{"formula": "Si3BiSe6", "sg": "P21/m", "xc": "ML-r2SCAN+rVV10", "S-wave velocity V_S [km s⁻¹]": 1.65}
{"formula": "AgMg2InS4", "sg": "I-42m", "xc": "ML-DFT (r2SCAN)", "S-wave velocity V_S [km s⁻¹]": 2.26}
{"formula": "Hf5TiC5", "sg": "C2/m", "xc": "ML-DFT (r2SCAN)", "S-wave velocity V_S [km s⁻¹]": 3.70}
{"formula": "ScCo4Si3Ge15", "sg": "I-42m", "xc": "ML-DFT (r2SCAN)", "S-wave velocity V_S [km s⁻¹]": 3.19}
{"formula": "Te2Sb3", "sg": "R-3c", "xc": "ML-r2SCAN+rVV10", "S-wave velocity V_S [km s⁻¹]": 1.27}
{"formula": "Pd8Ge2P", "sg": "C2/m", "xc": "ML-DFT (r2SCAN)", "S-wave velocity V_S [km s⁻¹]": 1.86}
{"formula": "SrLa2Ag2Ga7", "sg": "R-3m", "xc": "ML-DFT (r2SCAN)", "S-wave velocity V_S [km s⁻¹]": 2.43}
{"formula": "Rh2P3", "sg": "C2/m", "xc": "ML-DFT (r2SCAN)", "S-wave velocity V_S [km s⁻¹]": 3.62}
{"formula": "ordered Cs0.5K0.5SrSiSn2", "sg": "P-43m", "xc": "ML-DFT (r2SCAN)", "S-wave velocity V_S [km s⁻¹]": 1.84}
{"formula": "YGaTeO6", "sg": "P-4m2", "xc": "ML-DFT (r2SCAN)", "S-wave velocity V_S [km s⁻¹]": 3.70}
{"formula": "La4Ag3Au", "sg": "Pm", "xc": "ML-DFT (r2SCAN)", "S-wave velocity V_S [km s⁻¹]": 1.37}
{"formula": "Ba4AsSe2", "sg": "Cmcm", "xc": "ML-r2SCAN+rVV10", "S-wave velocity V_S [km s⁻¹]": 1.84}
{"formula": "VIn6Ge3Se5", "sg": "P-6m2", "xc": "ML-DFT (r2SCAN)", "S-wave velocity V_S [km s⁻¹]": 2.00}
{"formula": "Co3Ir", "sg": "P21/m", "xc": "ML-DFT (r2SCAN)", "S-wave velocity V_S [km s⁻¹]": 2.80}
{"formula": "Rh8Mg5B4", "sg": "Cmmm", "xc": "ML-DFT (r2SCAN)", "S-wave velocity V_S [km s⁻¹]": 3.33}
{"formula": "SrAgPb", "sg": "P-62m", "xc": "ML-DFT (r2SCAN)", "S-wave velocity V_S [km s⁻¹]": 1.72}
{"formula": "In5Br4", "sg": "P3112", "xc": "ML-r2SCAN+rVV10", "S-wave velocity V_S [km s⁻¹]": 1.049}
{"formula": "Ti2CuAl", "sg": "F-43m", "xc": "ML-DFT (r2SCAN)", "S-wave velocity V_S [km s⁻¹]": 3.39}
{"formula": "Zn2Cr5(VO4)6", "sg": "P-1", "xc": "ML-r2SCAN+U", "S-wave velocity V_S [km s⁻¹]": 3.66}
{"formula": "CaScIn2", "sg": "P4/mmm", "xc": "ML-DFT (r2SCAN)", "S-wave velocity V_S [km s⁻¹]": 2.24}
{"formula": "Te8P", "sg": "C222", "xc": "ML-DFT (r2SCAN)", "S-wave velocity V_S [km s⁻¹]": 1.21}
{"formula": "C14H17N3", "sg": "P-1", "xc": "ML-r2SCAN+rVV10", "S-wave velocity V_S [km s⁻¹]": 2.03}
{"formula": "Y5HfAlCoCu2Pd2", "sg": "R-3m", "xc": "ML-DFT (r2SCAN)", "S-wave velocity V_S [km s⁻¹]": 2.21}
{"formula": "CaScMg", "sg": "P4/nmm", "xc": "ML-DFT (r2SCAN)", "S-wave velocity V_S [km s⁻¹]": 3.17}